Surrogate-model predictions

| crystal | functional | remark | work of separation W_sep [J/m2] |
|---|---|---|---|
| Cu(110) (Fm3̄m)/MgB₂(101̄1) (P6/mmm) | ML-r²SCAN+rVV10 | - | 2.59 |
| ZrNi₃(101̄0) (P6₃/mmc)/WO₃(001) (P4/nmm) | ML-r²SCAN+rVV10 | this method failed a lab check: work of separation | 2.04 |
| WB₂(0001) (P6₃/mmc)/InTe(111) (Fm3̄m) | ML-r²SCAN+rVV10 | - | 2.3 |
| Gd₂BiO₂(103) (I4/mmm)/Mo₂N(100) (I4₁/amd) | ML-r²SCAN+rVV10 | - | 1.97 |
| Zn(0001) (P6₃/mmc)/PtAl(111) (P2₁3) | ML-r²SCAN+rVV10 | - | 2.79 |
| P-3m1 Ta2C(0001) on P63/mmc Cd(10-10) | ML-r²SCAN+rVV10 | - | 3.33 |
| Na(110) deposited on γ-LiAlO2-structured LiAlO₂(100) | ML-r²SCAN+rVV10 | this method failed a lab check: a work of adhesion's change between two substrates | 0.31 |
| Ir₂Si(001) (Pnma)/Cr₃Si(110) (Pm3̄n) | ML-r²SCAN+rVV10 | - | 5.67 |
| Ta₂Se(001) (P4/nmm)/VB(111) (Cmcm) | ML-r²SCAN+rVV10 | - | 0.99 |
| I4/m Ti5Se4(100) on F-43m BAs(110) | ML-r²SCAN+rVV10 | this method failed a lab check: work of separation | 1.13 |
| P63/mmc Zn(0001) on Pm-3m Fe4N(111) | ML-r²SCAN+rVV10 | - | 3.4 |
| FeRh(110) (Pm3̄m)/CuGaS₂(101) (I4̄2d) | ML-r²SCAN+rVV10 | this method failed a lab check: work of separation | 1.76 |
| PtTe₂(0001) (P3̄m1)/Zr₂Ni(211) (I4/mcm) | ML-r²SCAN+rVV10 | - | 2.22 |
| P-6m2 TaN(10-10) on Pbcn V2C(110) | ML-r²SCAN+rVV10 | - | 3.64 |
| Cmcm YSi(111) on Fddd TiSi2(111) | ML-r²SCAN+rVV10 | - | 2.21 |
| TiSe(101̄0) (P6₃/mmc)/Pd(100) (Fm3̄m) | ML-r²SCAN+rVV10 | - | 2.7 |
| V₂B₃(010) (Cmcm)/ZrGe₂(010) (Cmcm) | ML-r²SCAN+rVV10 | - | 4.12 |
| CuAu(101) on NbC(110) (rock salt structure) | ML-r²SCAN+rVV10 | this method has passed no lab check, and failed one on pairs that react | 3.29 |
| Ir₃Si(001) (I4/mcm)/TiO₂(112) (I4₁/amd) | ML-r²SCAN+rVV10 | this method failed a lab check: work of separation | 2.02 |
| Y(0001) deposited on olivine-structured BeAl₂O₄(100) | ML-r²SCAN+rVV10 | this method failed a lab check: a work of adhesion's change between two substrates | 2.48 |
| Cu(100) (Fm3̄m)/NbP(001) (I4₁md) | ML-r²SCAN+rVV10 | - | 3.72 |
| MoC(101̄0) (P6̄m2)/NbPd₃(001) (I4/mmm) | ML-r²SCAN+rVV10 | - | 5.25 |
| Bi(011̄2) (R3̄m)/SrZnO₂(101) (Pnma) | ML-r²SCAN+rVV10 | this method failed a lab check: work of separation | 0.67 |
| ZrW₂(111) (Fd3̄m)/PdSb₂(111) (Pa3̄) | ML-r²SCAN+rVV10 | - | 4.2 |